This document contains no calculations or measurements, only machine-learned estimates of what each named method would give. Some random noise has been added.

We report the ML-HSE06 binding energy (energy released on pairing) for neutral pair from neutral constituents for Mn on Ge's site next to Zn on Si's site in zinc-blende SiGe (F-43m, an ordered alloy) as 0.2 eV.
Within the ML-r2SCAN+rVV10 approximation, the relaxed work of adhesion for the Mo(110)-on-CrB-type NbB(010) interface carrying Cl at 0.83 monolayer coverage (remark: this method has passed no lab check, and failed one on pairs that react) takes the value 1.8 J/m2.
Density functional theory with ML-r²SCAN puts the segregation energy (dopant energy at the best interface site minus that inside the semiconductor) for Te at a site normally held by Ge placed at the Re-on-Ge(001) interface (remark: an idealized interface) at -2.0 eV.
The film-substrate work of separation (including relaxation, with the impurity remaining on the surface where it is more stable) obtained with ML-r²SCAN for a film of CoAl(110) on B-terminated aluminium diboride-type ScB2(0001) with a sheet density of 1.3e15 S atoms per cm² at the interface (remark: not checked against measurements) is 1.2 J/m2.
Property: cluster binding energy (isolated neutral vacancy and dopants minus the neutral cluster); system: the dopant-decorated vacancy As2C2V in diamond-cubic Ge (Fd-3m); ML-HSE06 value: 3.7 eV.
